| crystal | functional | remark | electron barrier from the first layer into the second [eV] |
|---|---|---|---|
| Si0.09375Ge0.90625/Si0.125Ge0.875 on Ge(110) | ML-HSE06 + SOC | this method failed a lab check | 0.0 |
| Al0.4375Ga0.5625As0.0625Sb0.9375–InP heterointerface, coherently strained to (001)-oriented InP | ML-HSE06 + SOC | this method failed a lab check | -0.6 |
| InAlAs (In fraction 0.4375)–In0.125Ga0.875As0.3125Sb0.6875 heterointerface, coherently strained to (001)-oriented InP | ML-HSE06 + SOC | this method failed a lab check | -0.1 |
| CdS0.5625Se0.4375/GaAs0.0625Sb0.9375 on InP(001) | ML-HSE06 + SOC | this method failed a lab check | 0.8 |